| Crystal | Method | Remark | Formation energy E_f [eV atom⁻¹] |
|---|---|---|---|
| a-Nb₃₄N₅₂O₁₄ (at.%, mass density 2.326 g cm⁻³) | ML-r2SCAN+rVV10 | a learned potential made the glass | -1.38 |
| a-(SnO₂)₀.₈₇₆(Ga₂O₃)₀.₀₈₁(ZrO₂)₀.₀₄₃ | ML-r2SCAN+rVV10 | a learned potential made the glass | -1.84 |
| a-(B₂O₃)₀.₇₇(MgO)₀.₂₃ | ML-r2SCAN+rVV10 | a learned potential made the glass | -2.60 |
| a-Ge₅₃As₁₄Sb₁₀Te₂₃ (at.%) | ML-r2SCAN+rVV10 | a learned potential made the glass | 0.12 |
| a-Ga₄₄Se₄₄S₁₂ (at.%) | ML-r2SCAN+rVV10 | a learned potential made the glass | -0.59 |
| a-Ge₂₅Se₅₇S₁₈ (at.%) | ML-r2SCAN+rVV10 | a learned potential made the glass | -0.15 |
| a-As₁₂Sb₁₉Te₆₉ (at.%) | ML-r2SCAN+rVV10 | a learned potential made the glass | 0.06 |
| a-(In₂O₃)₀.₂₆₁(GeO₂)₀.₃₆₆(Ga₂O₃)₀.₁₄₈(SnO₂)₀.₂₂₅ | ML-r2SCAN+rVV10 | a learned potential made the glass | -1.81 |
| Co₆₉Ta₆B₂₅ metallic glass (at.%) | ML-DFT (r2SCAN) | a learned potential made the glass | -0.02 |
| a-(Al₂O₃)₀.₃₅₁(HfO₂)₀.₅₄₁(TiO₂)₀.₁₀₈ | ML-r2SCAN+rVV10 | a learned potential made the glass | -3.45 |
| a-(La₂O₃)₀.₄₄₉(SrO)₀.₅₂₂(GeO₂)₀.₀₂₉ | ML-r2SCAN+rVV10 | a learned potential made the glass | -3.37 |
| amorphous P59C17N24 at 2.530 g/cm³ | ML-r2SCAN+rVV10 | a learned potential made the glass | -0.12 |
| a-(La₂O₃)₀.₅₁₅(HfO₂)₀.₄₈₅ | ML-r2SCAN+rVV10 | a learned potential made the glass | -3.74 |
| a-N₅₈B₃₃H₉ (mass density 2.849 g cm⁻³) | ML-r2SCAN+rVV10 | a learned potential made the glass | -0.86 |
| amorphous Si55Zr33B12 oxynitride with 14% N | ML-r2SCAN+rVV10 | a learned potential made the glass | -2.81 |
| a-Co₂₃Si₇₀H₇ (at.%, mass density 2.447 g cm⁻³) | ML-r2SCAN+rVV10 | a learned potential made the glass | 0.06 |
| a-Ta₅₈Hf₂₅Co₇N₁₀ (at.%) | ML-DFT (r2SCAN) | a learned potential made the glass | -0.17 |
| amorphous Ge35Te24Se22S19 | ML-r2SCAN+rVV10 | a learned potential made the glass | -0.12 |
| Al₅₁Co₃₂Na₁₇ metallic glass (at.%) | ML-DFT (r2SCAN) | a learned potential made the glass | -0.04 |
| a-C₇₆N₉Te₁₅ (at.%, mass density 2.129 g cm⁻³) | ML-r2SCAN+rVV10 | a learned potential made the glass | 0.38 |
| a-Si₁₁Se₅₆S₃₃ (at.%) | ML-r2SCAN+rVV10 | a learned potential made the glass | -0.09 |
| a-(SrO)₀.₆₅(MgO)₀.₂₇(HfO₂)₀.₀₈ | ML-r2SCAN+rVV10 | a learned potential made the glass | -3.03 |
| Co₅₉Nb₁₇Si₁₉B₅ metallic glass (at.%) | ML-DFT (r2SCAN) | a learned potential made the glass | -0.16 |
| amorphous Te58Sr24Si18 oxynitride with 13% N | ML-r2SCAN+rVV10 | a learned potential made the glass | -1.79 |